{"formula": "monoclinic Bi3 In5 Se12", "sg": "No. 12", "case": "(100) surface plane, from the bulk band edges", "xc": "ML-HSE06", "ionization energy [eV]": 6.2}